Gd18Te3P2O41 (R-3), at 300 K by ML-DFT-r2SCAN => isotope-pure lattice thermal conductivity (LTC) 2.99 W m⁻¹ K⁻¹
CaAl$_2$As$_2$O$_7$ (R32), at T = 300 K by ML-DFT-r2SCAN => isotope-pure lattice thermal conductivity (LTC) 5.9 W m⁻¹ K⁻¹
CaGa$_2$P$_2$ (P6$_3$/mmc), temperature: 300 by ML-r2SCAN+rVV10 => lattice contribution to the thermal conductivity at 300 K (directional average, single isotope per element, r2SCAN + BTE) 11.0 W m⁻¹ K⁻¹
Ca$_3$La$_3$Fe$_2$Au$_3$Se$_{13}$ (C2/c), at T = 300 K by ML-DFT-r2SCAN => isotope-pure lattice thermal conductivity (LTC) 0.48 W m⁻¹ K⁻¹
Ca2Ga3IrO12 (P1), at 300 K by ML-DFT-r2SCAN => isotope-pure lattice thermal conductivity (LTC) 2.38 W m⁻¹ K⁻¹
C$_6$H$_{11}$N$_3$O$_6$ (P6$_3$/mmc), at T = 300 K by ML-r2SCAN+rVV10 => isotope-pure lattice thermal conductivity (LTC) 2.05 W m⁻¹ K⁻¹
MgGa$_2$Se$_4$ (R$\bar{3}$m), at T = 300 K by ML-r2SCAN+rVV10 => isotope-pure lattice thermal conductivity (LTC) 9.2 W m⁻¹ K⁻¹
CsNdZnTe$_3$ (Cmcm), at T = 300 K by ML-r2SCAN+rVV10 => isotope-pure lattice thermal conductivity (LTC) 0.92 W m⁻¹ K⁻¹